Machine-learning estimates, not calculations

ML-predicted HSE run on cubic In₂O₃, H interstitial defect next to a Cu interstitial defect (Hᵢ–Cuᵢ) finished: binding energy of the complex for neutral pair from neutral constituents (energy released on pairing) = -0.11 eV
ML-predicted r²SCAN run on Se1 Zn1, migration of the C_Se–Va_Se pair, q=0 finished: migration barrier = 1.99 eV
ML-predicted HSE run on o-HfO₂ (Pca2₁), P-on-O substitution next to a B-on-Hf substitution (P_O–B_Hf) finished: binding energy of the complex for B_Hf[-] + P_O[3+] → (B_Hf–P_O)[2+] (energy released on pairing) = 3.76 eV
surrogate HSE run on 2H-WSe₂, vacant Se site next to an Al-on-W substitution (Va_Se–Al_W) (remark: shallow levels aren't counted) finished: (2-/0) transition level above the valence band = 0.57 eV
surrogate r²SCAN run on Mg1 O1, Na diffusing interstitially, q=+1 finished: migration barrier = 1.03 eV
ML-estimated HSE run on α-quartz SiO₂ (P3₂21), C interstitial defect next to a Nb-on-Si substitution (Cᵢ–Nb_Si) (remark: shallow levels aren't counted) finished: (2+/3+) triple donor level above the valence band = 1.11 eV
ML-predicted HSE run on rhombohedral LaAlO₃ (R3̄c), Sc-on-La substitution next to a Ga-on-La substitution (Sc_La–Ga_La) finished: binding energy of the complex for Ga_La[+] + Sc_La[0] → (Ga_La–Sc_La)[+] (energy released on pairing) = 0.18 eV
ML-estimated HSE run on CuAu-I ordered InGaAs2 (P-4m2), Zr on In's site next to interstitial Li, an ordered alloy finished: binding energy of the complex for Fermi level at the conduction band minimum (energy released on pairing) = -0.32 eV
ML-estimated HSE run on tungstenite (WS₂) (P6₃/mmc), Ti-on-W substitution next to a F-on-S substitution (Ti_W–F_S) (remark: shallow levels aren't counted) finished: (-/0) acceptor level above the valence band = 0.19 eV
estimated HSE run on rutile SnO₂ (P4₂/mnm), vacant O site next to a Si-on-Sn substitution (Va_O–Si_Sn) finished: binding energy of the complex for Si_Sn[0] + Va_O[+] → (Si_Sn–Va_O)[+] (energy released on pairing) = 0.46 eV
ML-predicted r²SCAN run on θ-Al₂O₃ (C2/m), Ta diffusing interstitially, q=+5 finished: migration barrier = 2.27 eV
ML-predicted r²SCAN run on InP (F-43m), Mn migration by the interstitial mechanism, zinc-blende, charge +1 finished: migration barrier = 0.66 eV
ML-estimated HSE run on ordered Hf₀.₅Zr₀.₅O₂ (Pc), Mn interstitial defect next to a Se-on-O substitution (Mnᵢ–Se_O), alloy with ordered site occupancy finished: binding energy of the complex for Se_O[2+] + Mnᵢ[3+] → (Se_O–Mnᵢ)[5+] (energy released on pairing) = -0.33 eV
estimated r²SCAN run on 4H-SiC (P6₃mc), As diffusing interstitially, q=-1 finished: migration barrier = 1.61 eV
ML-r²SCAN run on zinc-blende BAs (F4̄3m), Ta diffusing interstitially, q=+1 finished: migration barrier = 2.73 eV
ML-predicted HSE run on cubic Sc₂O₃ (Ia3̄), F interstitial defect next to a N-on-O substitution (Fᵢ–N_O) finished: binding energy of the complex for N_O[2+] + Fᵢ[-] → (N_O–Fᵢ)[+] (energy released on pairing) = 1.59 eV